These calculated values have been blurred a little, so none is exact.

The approximate hybrid DFT (HSE06) number for the binding energy (positive if they attract) (between neutral defects) of F on O's site next to Lu on Hf's site in monoclinic HfO2 (P21/c) is 5.87 eV.
Turning to antisite silicon on the nitrogen sublattice complexed with antisite silicon on the nitrogen sublattice in beta-trisilicon tetranitride (P6_3/m), the approximate hybrid DFT (HSE06) binding energy (positive if they attract) (between neutral defects) amounts to 4.3 eV.
Estimated binding energy (positive if they attract) (between neutral defects) for Be on Ga's site next to a vacancy of Sb in zinc-blende GaSb (F-43m) (remark: v_Sb can rearrange into a lower defect) (approximate hybrid DFT (HSE06)): 1.16 eV.
In the case of Mg on Ti's site next to Nb on Ti's site in tetragonal SrTiO3 (I4/mcm) (remark: sensitive to the host's soft mode; the perfect host can distort, which the reference lacks; the host may rearrange around Mg_Ti(0)), the binding energy (positive if they attract) (between neutral defects) from approximate hybrid DFT (HSE06) is about 1.81 eV.
